Predictions of a model fitted to DFT for possibly hypothetical materials (not calculations):

ML-DFT-r2SCAN run on Al3Hf/a-SiO2 (remark: a learned potential made the glass; this method failed a lab check) finished: effective work function = 3.96 eV
ML-DFT-r2SCAN run on Mn3Si/a-HfO2 (remark: a learned potential made the glass; this method failed a lab check) finished: effective work function = 4.05 eV
ML-DFT-r2SCAN run on Mo3In/a-HfO2 (remark: a learned potential made the glass; this method failed a lab check) finished: effective work function = 3.95 eV
ML-DFT-r2SCAN run on NbV/a-SiO2 (remark: a learned potential made the glass; this method failed a lab check) finished: effective work function = 3.93 eV
ML-DFT-r2SCAN run on SiZr on amorphous HfO2 (remark: a learned potential made the glass; this method failed a lab check) finished: effective work function = 3.61 eV
ML-DFT-r2SCAN run on Ga3Cu on amorphous Al2O3 with 4.5 O/nm² between them (remark: a learned potential made the glass; this method failed a lab check) finished: effective work function = 4.68 eV
ML-DFT-r2SCAN run on crystalline MoAlN2/a-HfO2, with 4.5 O/nm² at the interface (remark: a learned potential made the glass; this method failed a lab check) finished: effective work function = 4.69 eV
ML-DFT-r2SCAN run on crystalline Nb3HfN4/a-ZrO2, with 2 O/nm² at the interface (remark: a learned potential made the glass; this method failed a lab check) finished: effective work function = 4.12 eV
ML-DFT-r2SCAN run on HfIr on amorphous HfO2 with 4.5 O/nm² between them (remark: a learned potential made the glass; this method failed a lab check) finished: effective work function = 3.97 eV
ML-DFT-r2SCAN run on Mg3Ag on amorphous HfO2 (remark: a learned potential made the glass; this method failed a lab check) finished: effective work function = 3.29 eV
ML-DFT-r2SCAN run on crystalline Si3AlN4/a-ZrO2 (remark: a learned potential made the glass; this method failed a lab check) finished: effective work function = 3.75 eV
ML-DFT-r2SCAN run on crystalline ZrC/a-SiO2 (remark: a learned potential made the glass; this method failed a lab check) finished: effective work function = 4.08 eV